Compound & Symmetry & System & Theory & Remark & Result \\
\hline
Bi7MoAs8S24 & P1 & - & ML-r²SCAN+rVV10 & - & bulk modulus 28.5 GPa \\
Zn3TiSn2N6 & Pmc21 & - & ML-DFT-r2SCAN & - & estimated Eg 1.46 eV \\
Bi2O3 & Pccn & (1 1 0)-oriented surface, from the bulk band edges & ML-DFT-r2SCAN & - & valence band maximum below the vacuum level 5.29 eV \\
Rb2Sn2Te3 & Cmce & - & ML-DFT-r2SCAN & - & electron band mass 0.41 m_e \\
Y6Sb3As2Se & C2/m & - & ML-r²SCAN+rVV10 & - & plasma frequency 3.19 eV \\
amorphous Fe94Y6 oxide & - & - & ML-r²SCAN+rVV10 & a learned potential made the glass & formation energy per atom (E_form) -2.13 eV/atom \\
ZrIn & Pm-3m & (210) surface & ML-DFT (LDA) & - & WF 4.17 eV \\
amorphous 37.1Al2O3·24.2Y2O3·38.7SiO2 & - & - & ML-DFT-r2SCAN & a learned potential made the glass & estimated E_gap (incl. tail states) 4.45 eV \\
amorphous Si40Sc25Al18Y17 oxide & - & - & ML-DFT-HSE06 & a learned potential made the glass & estimated E_gap (incl. tail states) 5.64 eV \\
Bi2Al4O9 & Pbam & N on O's site & ML-DFT-HSE06 & further charges may be stable & (+/0) donor level above the valence band 0.66 eV \\
YZnPO & R-3m & lanthanum on the yttrium site & ML-r²SCAN with HSE06 band edges & further charges may be stable & (0/−) acceptor level above the valence band 1.93 eV \\
BiTaO4 & P-1 & interstitial scandium atom & an ML model of the study of a defect (r²SCAN, against HSE06's band edges) & further charges may be stable & E_f(defect) at EF = (EV + EC)/2 for the most favorable chemical potentials 2.26 eV \\
Cs2Na2Tb3B16O28F5 & C2 & - & ML-DFT-r2SCAN & - & electron band mass 0.66 m_e \\
GeV2O7 & R-3c & (10-11)-oriented surface, from the bulk band edges & ML-DFT-r2SCAN & - & valence band maximum below the vacuum level 9.60 eV \\
cubic AlP (111)A on trigonal CaMg2Bi2 (0001) & - & - & ML-r²SCAN+rVV10 with HSE06 band edges & - & valence-band offset (film minus the substrate) -1.60 eV \\
Nd2TcN3 & Immm & - & ML-DFT-r2SCAN & 4f levels left out & estimated Eg 0.00 eV \\
amorphous Ti57Zr43 oxynitride with 13% N & - & - & ML-r²SCAN+rVV10 & a learned potential made the glass & mass density (ρ) 4.75 g/cm3 \\
amorphous Si57Ca40La3 oxynitride with 31% N & - & - & ML-DFT-r2SCAN & a learned potential made the glass & zero-frequency dielectric constant 10.3 \\
film of hexagonal ZrTe (11-20) on monoclinic Bi2Se3O10 (11-1) & - & - & ML-r²SCAN+rVV10 & this method failed a lab check & W_sep 1.99 J/m2 \\
amorphous 79.3ZnO·14.9La2O3·5.7GeO2 & - & - & ML-r²SCAN+rVV10 & a learned potential made the glass & formation energy per atom (E_form) -2.20 eV/atom \\
Y2CoFeO6 & R-3 & - & ML-r²SCAN+U and HSE06 & - & ε(0) 22.2 \\
BaSrZrO4 & I4mm & - & ML-DFT-HSE06 & - & high-frequency dielectric constant 3.81 \\
amorphous Al78Si18Ti4 oxide & - & - & ML-DFT-r2SCAN & a learned potential made the glass & estimated E_gap (incl. tail states) 3.33 eV \\
CsGdHgS3 & Cmcm & - & ML-r²SCAN+rVV10 & - & estimated Eg 2.38 eV \\